Predictions of a model fitted to DFT for real and hypothetical materials (not simulated directly):

With ML-DFT-LDA, we obtain for tetragonal VIrPtZn (P4mm) a bulk modulus B of 259 GPa.